Rough figures, taken from calculations and perturbed at random

approximate HSE06 gives the nearest-neighbour configuration of one Mg atom in place of a host Si atom and an interstitial O atom in 4H-SiC a -1/-2 level relative to the VBM of 2.17 eV.
approximate HSE06 predicts that a complex of one Ca atom in place of a host Ga atom and a single Be atom replacing Ga at nearest-neighbour separation in wurtzite GaN has a 0/-1 level, VBM-referenced of 0.63 eV.
approximate HSE06 predicts that N at a site normally held by O as a nearest neighbour of interstitial H in wurtzite ZnO (P63mc) (remark: N_O–H_i(+4) may not be converged) has an energy of the +4/+1 transition above the valence band top of -0.14 eV.
approximate HSE06 predicts that tin in place of one indium atom next to a vacant gallium site in crystalline InGaZnO4, with Ga and Zn ordered in rows has a transition level above valence band (-1/-2) of 1.07 eV.